Estimates for ideal, clean interfaces

{"compound": "P6_3/mmc Ti2GaN(0001) on I-42d CuInS2(103)", "method": "estimated r2SCAN+rVV10", "remark": "this method failed a lab check: work of separation", "work of separation [J m-2]": 3.56}